Estimates, from a fitted model

IIRC the ML-estimated lattice constant a of In2Cs3F9 (R-3c) is around 10.4 Å.

In what follows, the ML-estimated lattice parameter a of MgRh2S4 (Fd-3m) is taken as 10.8 angstroms.